Estimates for ideal, clean interfaces

[ML-predicted r2SCAN+rVV10] Fm-3m LaS(100) on P63mc MoN(10-10): interfacial work of separation = 2.08 J/m^2